Machine-learning estimates (not first-principles results)

ML-HSE06 + SOC gives the In0.375Al0.25Ga0.375As0.1875Sb0.8125/InAs0.125P0.5Sb0.375 interface on ZnTe(001) (remark: this method failed a lab check) a conduction band offset of the second layer with respect to the first layer of -0.50 eV. ML-r2SCAN gives the (010) surface of BaHf2ScB8Pd12 (space group Pmmn) a surface formation energy of 1.22 J m-2. ML-GW (G₀W₀@r2SCAN) gives Sc17O21P3 (space group P1) an estimated band gap E_g of 2.66 eV. ML-r2SCAN+rVV10 with HSE06 band edges predicts that a cubic LaS(100) contact to tetragonal HfSiO4(110) (remark: this method failed a lab check) has a Schottky barrier height for electrons of 1.27 eV. ML-r2SCAN predicts that Te and Se on each other's sites in Mg2SeTe (space group P3m1) (charge: 0) has a swap energy ΔE_swap for two nearby atoms of -0.03 eV. ML-HSE06 predicts that C14H12ClCoO11 (space group P21) has an estimated band gap E_g of 3.79 eV. ML-r2SCAN+rVV10 gives Cs3I8K5 (space group R-3m) a CBM effective mass of 0.35 m_0. ML-r2SCAN with HSE06 band edges predicts that a N-for-O substitution (N_{O}) in Bi2Cs3KO5 (space group Cm) (remark: further charges may be stable) has a (0/1−) level relative to the valence band maximum of 2.15 eV. ML-r2SCAN+rVV10 gives B8Ba2F32FrGd (space group C2/m) a shear elastic modulus of 12.1 GPa. ML-r2SCAN+rVV10 gives a (011)-oriented trifluorosulfonium tetrafluoroborate surface (space group I222) a valence band maximum below the vacuum level of 9.40 eV. ML-r2SCAN predicts that Be3MnO4 (space group I-42m) has a shear elastic modulus of 100 GPa. ML-r2SCAN with HSE06 band edges gives a Se-for-Cl substitution (Se_{Cl}) in α-cuprous aluminum tetrachloride (remark: further charges may be stable) a (0/1−) level relative to the valence band maximum of 2.21 eV. ML-HSE06 predicts that a (10-10)-oriented Ca2H3I surface (space group P-3m1) (from the bulk band edges) has a valence band maximum below the vacuum level of 4.61 eV. ML-r2SCAN predicts that a (100)-oriented C4Tc2V3 surface (space group C2/m) has a WF of 4.62 eV. ML-r2SCAN+D3 predicts that a-Si40As22S38 (remark: a learned potential made the glass) has a per-atom formation energy of -0.30 eV per atom. ML-r2SCAN+rVV10 predicts that a-(HfO2)0.773(La2O3)0.136(SiO2)0.091 (remark: a learned potential made the glass) has a material density of 8.07 g/cm^3.